# Machine-learning estimates for possibly hypothetical materials (not first-principles results)

At the ML-r2SCAN level, silver thioarsenate (I$\bar{4}$2m) shows an electron effective mass of 0.165 m₀.